Estimates from a network trained on simulations (not first-principles results).

Task: estimate the ML-r2SCAN meta-GGA result for paired C-on-V and V-on-C antisites in Ga$_2$Cr$_2$VTiC$_2$ (P4/nmm) (charge: 0).
Answer: formation energy of a pair of neighbouring anti-site defects 6.49 eV

Task: estimate the ML-BEEF-vdW, on RPBE's structures result for the (1 0 0) SnGaRh surface (F$\bar{4}$3m).
Answer: ΔE$_{ads}$ of O* (DFT, BEEF-vdW) 0.30 eV

Q: What does ML-r2SCAN+rVV10 give for NbVNiAs8Pd (Cmm2)?
A: The shear modulus is 74 GPa.

Q: What does ML-r2SCAN meta-GGA give for the (3 1 0) Os$_4$BaSb$_{12}$ surface (Im$\bar{3}$)?
A: The E$_{vac}$ − E$_F$ is 4.32 eV.

Task: estimate the ML-HSE06 + SOC result for the In$_x$Ga$_{1-x}$As (x = 0.3125)–In$_x$Ga$_{1-x}$As (x = 0.6875) heterointerface, strained to AlAs$_{0.6875}$Sb$_{0.3125}$ (110) (remark: this method failed a lab check).
Answer: valence band offset of In$_{0.3125}$Ga$_{0.6875}$As with respect to In$_{0.6875}$Ga$_{0.3125}$As -0.10 eV

Task: estimate the ML-r2SCAN, quasi-harmonic to first order result for AlCrTaSi (F$\bar{4}$3m).
Answer: mean linear thermal expansion coefficient at room temperature from r2SCAN 9.1 ppm/K

Q: What does ML-r2SCAN+rVV10 give for AlGaI$_4$ (Pna2$_1$) (remark: without LO-TO splitting)?
A: The highest-frequency Γ mode without LO–TO splitting is 357 cm^-1.

Q: What does ML-r2SCAN with HSE06's shift give for amorphous Ta$_{0.42}$Si$_{0.07}$Te$_{0.25}$Se$_{0.26}$ (remark: a learned potential made the glass; this method failed a lab check)?
A: The predicted E$_g$ (Tauc) is 1.87 eV.